Machine-learning estimates for known or invented materials:

Calculations on the PbTi0.25Ge0.75O3–CaZr0.25Ti0.75O3 heterointerface, pseudomorphic on PbSn0.75Ti0.25O3(001) with an ML model of a dielectric-dependent hybrid + spin-orbit coupling (remark: this method failed a lab check) yield a conduction band offset of CaZr0.25Ti0.75O3 with respect to PbTi0.25Ge0.75O3 of 0.4 eV. With ML-r2SCAN+rVV10 with HSE06 band edges, we obtain for the RhTe2/ML α-In2Se3 (octahedral In down) junction (remark: this method failed a lab check) a Φ_Bn of -0.1 eV. Calculations on KTlTcF6 (space group #163) with ML-r2SCAN yield a hole mass of 19 mₑ. Calculations on Pm-3m LuMg(111) on P63/mmc WSe2(0001) with ML-r2SCAN+rVV10 (remark: this method failed a lab check) yield a separation work of 1.0 J/m^2. With ML-r2SCAN+rVV10 with HSE06 band edges, we obtain for La (001) on an YF3 (111) (β-YF3 structure) substrate a Φ_Bn of 2.5 eV. Calculations on Na2Pt(CAs)4F2 (space group I4mm) with ML-r2SCAN yield a CBM effective mass of 0.4 mₑ. Calculations on the TiTe2/ML BiOCl junction with ML-r2SCAN+rVV10 yield an unrelaxed work of separation W_sep of 0.2 J/m^2. Calculations on ordered Sn0.5Si0.5Se2 (space group #4) with ML-r2SCAN yield a r2SCAN-calculated ε_inf of 6.0. Calculations on the (130) surface of SbH3C2O4F6 (space group Cc) with ML-r2SCAN+rVV10 yield an ionization energy of 8.9 eV. With ML-r2SCAN, we obtain for SmMg6Sc3Zn3 (space group #71) a Drude plasma energy ħΩ_p of 3.1 eV. With an ML model of a dielectric-dependent hybrid + spin-orbit coupling, we obtain for β-Al0.75Ga1.25O3/β-Al1.25In0.25Ga0.5O3 on β-Al0.25Ga1.75O3(010) (remark: this method failed a lab check) a conduction band offset of β-Al1.25In0.25Ga0.5O3 with respect to β-Al0.75Ga1.25O3 of -0.1 eV. Calculations on N at the S position (N(S)) in BaS3 (space group #113) with ML-DD-RSH-CAM (remark: further charges may be stable) yield a trap level E_t − E_v (0/-1) of 2.1 eV. With ML-r2SCAN+rVV10, we obtain for Pnma GdScO3(110) on P63mc CdSe(0001)A (remark: this method failed a lab check) a separation work of 0.9 J/m^2. Calculations on MgRu2Si2 (space group #139) with ML-r2SCAN yield a predicted band gap E_g of 0.0 eV. Calculations on the (1 0 0) orthorhombic Ca2Sn surface with ML-r2SCAN+rVV10 yield a surface energy per unit area of 0.8 J/m^2. Calculations on silicon dissolved at low concentration in Zr (space group #194) with ML-r2SCAN yield a ΔH_sol (elemental solute reference) of -1.0 eV.